Predictions of a model fitted to DFT (not simulated directly)

crystal, method, remark, Schottky barrier height for electrons [eV]
V2B3 on top of GaP (100), ML-r2SCAN with HSE06 band edges, this method failed a lab check, 1.2